Ru₃Ag₆Fe₂Zr₂La₁₂ (Pm, No. 6) was studied in ML-DFT (r2SCAN), where its bulk modulus K equals 51.6 GPa.

Ca0.5Pb0.5SnO3/NaTaO3 on Ba0.5Ca0.5TiO3(001) was studied in an ML model of a dielectric-dependent hybrid + spin-orbit coupling (remark: this method failed a lab check), where its valence band lineup (Ca₀.₅Pb₀.₅SnO₃ measured from NaTaO₃) equals 1.06 eV.

Within ML-HSE06 + spin-orbit coupling, the InₓGa₁₋ₓAs (x = 0.125)/germanium interface, (001) orientation, at the in-plane lattice constant of GaP (remark: this method failed a lab check) is found to have a valence band lineup (In₀.₁₂₅Ga₀.₈₇₅As measured from Ge) of -0.54 eV.

Within ML-r2SCAN on a learned potential's paths, B hopping between interstitial positions in PtB (Cmcm, No. 63) (path: the easiest) is found to have a migration energy barrier of 0.90 eV.

a-Ge₅₄Te₂₈Sb₁₈ was studied in ML-DFT (r2SCAN) (remark: a learned potential made the glass), where its static dielectric constant equals 30.7.

Sc₄LaSe₈ (R-3m, No. 166) was studied in ML-r2SCAN+rVV10, where its plasma frequency ωp equals 1.79 eV.

the Mn₃Cd–a-ZrO₂ interface was studied in ML-DFT (r2SCAN) (remark: a learned potential made the glass; this method failed a lab check), where its effective work function of the metal on the dielectric equals 3.98 eV.

Within ML-DFT (r2SCAN), NaGe₃Sb₅O₁₅ (P2₁/c, No. 14) is found to have a bulk modulus K of 41.9 GPa.